Estimated by a model fitted to DFT

Task: estimate the surrogate r²SCAN+rVV10 result for the V8N(110)/Ba3TiS5(001) interface (remark: this method failed a lab check: work of separation).
Answer: work per unit area to separate the interface into two free surfaces 1.53 J m-2

Task: estimate the surrogate r²SCAN+rVV10 result for Pt3Sn(111) on OsO2(101) (rutile structure) (remark: this method has passed no lab check, and failed one on pairs that react).
Answer: reversible work per unit area to separate the interface into two free surfaces 1.93 J m-2

Task: estimate the surrogate r²SCAN+rVV10 result for C2/m As2Te3(201) on F-43m TaRuSb(110).
Answer: work per unit area to separate the interface into two free surfaces 1.65 J m-2

Task: estimate the surrogate r²SCAN+rVV10 result for I4/mmm VNi3(112) on R-3m BaGeF6(01-12) (remark: this method failed a lab check: work of separation).
Answer: work per unit area to separate the interface into two free surfaces 0.75 J m-2